These calculated values have been blurred a little, so none is exact.

Approximate r2SCAN+rVV10 with HSE06 band edges puts the electron barrier for I4/mmm Pt2Si(101) on P-3m1 CaO2H2(0001) (remark: this method failed a lab check: a barrier's change between two metals on one substrate) at 4.61 eV.
As for Al in contact with F-terminated diamond(110) (remark: this method failed its lab check), the electron barrier with approximate r2SCAN with HSE06 band edges comes out at about 0.54 eV.
The electron barrier obtained with approximate r2SCAN+rVV10 with HSE06 band edges for Fd-3m YNi2(111) on R-3 Zn2SiO4(21-31) (remark: this method failed a lab check: a barrier's change between two metals on one substrate) is 0.86 eV.
For Y2In on AlN(000-1) (remark: this method failed its lab check), the approximate r2SCAN with HSE06 band edges electron barrier is about 3.0 eV.
For Sc2O2S(0001) covered by LuIr2(111) (remark: this method failed a lab check: a barrier's change between two metals on one substrate), we find the approximate r2SCAN+rVV10 with HSE06 band edges electron barrier to be about 0.48 eV.
The value we adopt for the approximate r2SCAN with HSE06 band edges electron barrier of Bi on Si(110) is 0.7 eV.
Note that the approximate r2SCAN with HSE06 band edges electron barrier for Zr5Ge3 in contact with SiGe(110) is about 0.2 eV.
For Hf2Pd in contact with N-terminated diamond(110) (remark: this method failed its lab check), the electron barrier at the approximate r2SCAN with HSE06 band edges level of theory is 2.6 eV.
The approximate r2SCAN with HSE06 band edges electron barrier for YNi3 in contact with GaN(0001) (remark: this method failed its lab check) is 1.96 eV.
At the approximate r2SCAN+rVV10 with HSE06 band edges level, the electron barrier for Pm-3m TiTc(100) on P212121 As2O5(100) (remark: this method failed a lab check: a barrier's change between two metals on one substrate) is -0.06 eV.
The approximate r2SCAN+rVV10 with HSE06 band edges prediction for the electron barrier of Cd(0001)/single-layer WSSe (S side down) (remark: this method failed a lab check: a barrier's change between two contacts, against spectra) is 0.5 eV.
